These calculated values have been blurred a little, so none is exact

When F on O's site next to Sc on Hf's site in monoclinic HfO2 [P21/c] is calculated with approximate HSE, the E_bind for F_{O} (q = +1) + Sc_{Hf} (q = -1) -> (F_{O}-Sc_{Hf}) (q = 0) (positive if bound) is 0.79 eV.